Task: estimate the ML-hybrid DFT (HSE06) result for Rb2HgSnS4 [C2/c, monoclinic].
Answer: estimated E_g 2.54 eV